ML-r2SCAN gives the (10-10) surface of CaLa6Cu14Bi2 [P-3m1] a surface energy σ of 1.0 J m⁻². ML-r2SCAN predicts that the (10-10) facet of La-Ga-Al compound LaGaAl [P-6m2, #187] has a surface energy σ of 1.3 J m⁻². ML-r2SCAN predicts that the (102) surface of Ca2Ag5Zn5 [Pmmm] has a surface energy σ of 1.0 J m⁻². ML-r2SCAN gives the (111) facet of strontium zirconium niobium oxide (Sr$_{2}$ZrNb$_{4}$O$_{9}$) [P4/mmm, #123] a surface energy σ of 1.5 J m⁻². ML-r2SCAN predicts that the (0001) facet of magnesium aluminum manganese oxide (Mg$_{3}$Al$_{2}$Mn$_{8}$O) [R-3m, #166] has a surface energy σ of 1.4 J m⁻². ML-r2SCAN gives an Ag$_{15}$As$_{3}$Se$_{2}$S(010) slab [Pmm2, #25] a surface energy σ of 0.5 J m⁻². ML-r2SCAN predicts that a TaGa$_{3}$CuAg$_{3}$Te$_{12}$(11-20) slab [P6/mmm, #191] has a surface energy σ of 0.2 J m⁻². ML-r2SCAN+rVV10 gives a C$_{4}$H$_{8}$N$_{2}$O(001) slab [P2$_{1}$/c, #14] a surface energy σ of 0.2 J m⁻². ML-r2SCAN predicts that the (100) facet of titanium phosphide (TiP$_{2}$) [C2/m, #12] has a surface energy σ of 1.2 J m⁻². ML-r2SCAN gives the (112) surface of Mn3Zn23GaFe2 [I4/mmm] a surface energy σ of 1.1 J m⁻². ML-r2SCAN+rVV10 gives the (01-12) facet of Nb-Ru compound NbRu [P-3m1, #164] a surface energy σ of 2.6 J m⁻². ML-r2SCAN+rVV10 gives the (103) facet of Ba-Mg-Zn-Ag compound Ba$_{4}$Mg$_{8}$Zn$_{3}$Ag$_{9}$ [I4/mmm, #139] a surface energy σ of 0.8 J m⁻². ML-r2SCAN gives the (021) facet of La-Y compound La$_{5}$Y$_{3}$ [Cmmm, #65] a surface energy σ of 0.8 J m⁻². ML-r2SCAN predicts that the (100) facet of tantalum selenide (TaSe$_{3}$) [Cmcm, #63] has a surface energy σ of 0.1 J m⁻². ML-r2SCAN predicts that the (021) facet of strontium germanide (Sr$_{2}$Ge$_{3}$) [P-1, #2] has a surface energy σ of 0.6 J m⁻². ML-r2SCAN predicts that a LaSc$_{3}$(BO$_{3}$)$_{4}$(11-1) slab [C2/c, #15] has a surface energy σ of 1.0 J m⁻². ML-r2SCAN+rVV10 predicts that the (310) facet of gold aluminum telluride (AuAlTe) [C2/m, #12] has a surface energy σ of 0.5 J m⁻². ML-r2SCAN+rVV10 gives the (010) facet of Sr-Au-Bi compound Sr$_{2}$AuBi$_{2}$ [Cmc2$_{1}$, #36] a surface energy σ of 0.6 J m⁻². ML-r2SCAN+rVV10 gives the (01-12) facet of Cr-Pt compound Cr$_{3}$Pt$_{2}$ [R-3m, #166] a surface energy σ of 2.3 J m⁻². ML-r2SCAN gives an ordered Mg$_{0.5}$Zn$_{0.5}$GeO$_{3}$(0001) slab [R3, #146] a surface energy σ of 0.9 J m⁻². ML-r2SCAN gives the (310) surface of Sc2AlGa2 [P4/mbm] a surface energy σ of 1.4 J m⁻². ML-r2SCAN+U gives the (110) facet of barium vanadium oxide (BaV$_{4}$O$_{11}$) [Cmc2$_{1}$, #36] a surface energy σ of 0.4 J m⁻². ML-r2SCAN gives the (001) facet of Mg-In compound Mg$_{2}$In$_{7}$ [C2/m, #12] a surface energy σ of 0.4 J m⁻². ML-PBEsol predicts that the (111) facet of Ga-La-Al compound Ga$_{4}$La$_{5}$Al$_{4}$ [P-43m, #215] has a surface energy σ of 1.0 J m⁻². ML-r2SCAN+U gives a MnGeTeO$_{6}$(110) slab [P4$_{2}$nm, #102] a surface energy σ of 0.9 J m⁻². ML-PBEsol predicts that the (102) facet of Ba-Mg-Ga compound BaMg$_{3}$Ga$_{2}$ [P4/mnc, #128] has a surface energy σ of 0.7 J m⁻². ML-r2SCAN predicts that a RbC$_{4}$O$_{4}$N$_{3}$H$_{2}$(101) slab [P1, #1] has a surface energy σ of 0.2 J m⁻². ML-LDA gives the (011) facet of Hf-Nb-V compound HfNbV [Imma, #74] a surface energy σ of 2.4 J m⁻². ML-r2SCAN gives the (01-15) facet of hafnium vanadium niobium nitride (Hf$_{2}$VNbN$_{4}$) [R-3m, #166] a surface energy σ of 1.9 J m⁻². ML-r2SCAN gives the (001) facet of Hf-Cr-Ga compound HfCr$_{6}$Ga$_{6}$ [Immm, #71] a surface energy σ of 1.7 J m⁻². ML-r2SCAN gives the (10-13) surface of LaSnAl [P63/mmc] a surface energy σ of 0.9 J m⁻². ML-r2SCAN+rVV10 gives a Ge$_{2}$SiS$_{6}$(001) slab [I-42d, #122] a surface energy σ of 0.6 J m⁻².